A fitted model's guesses for possibly hypothetical materials (not calculations):

- SrCa6Pt6 (Immm, orthorhombic): ML-DFT (r2SCAN) unscreened plasma frequency 3.27 eV
- Rb2BaU2S7 (I4/mmm, tetragonal), (102) face, from the bulk band edges: ML-r²SCAN+rVV10 ionization potential 4.99 eV